Estimated by a model fitted to DFT

I4/m Zr5Te4(110) on P4/nmm BiOBr(001) by estimated r²SCAN+rVV10 (remark: this method failed a lab check: work of separation) => work of separation 0.58 J/m²
FeCo(110) covered by NdTe(100) by estimated r²SCAN+rVV10 => work of separation 2.14 J/m²
Ba2PbO4(110) covered by Ti2GaN(10-10) by estimated r²SCAN+rVV10 (remark: this method failed a lab check: work of separation) => work of separation 2.27 J/m²
Ir(111)–B-terminated W2B(001) (CuAl2 type) interface by estimated r²SCAN+rVV10 (remark: this method has passed no lab check, and failed one on pairs that react) => work of separation 4.67 J/m²
Mo(110) covered by Cs(110) by estimated r²SCAN+rVV10 => work of separation 0.9 J/m²
K3Bi(10-11) covered by YCo5(10-10) by estimated r²SCAN+rVV10 (remark: this method failed a lab check: work of separation) => work of separation 1.27 J/m²
MgAl2O4(100) covered by LaMg(110) by estimated r²SCAN+rVV10 (remark: this method failed a lab check: work of separation) => work of separation 2.24 J/m²
Pm-3m LaSn3(110) on Fm-3m CoSi2(111) by estimated r²SCAN+rVV10 => work of separation 1.98 J/m²